Machine-learning estimates, not calculations

R3̄m PtTe(0001) deposited on Fm3̄m Co(111) by ML-estimated r²SCAN+rVV10 => ideal work of separation 2 J/m2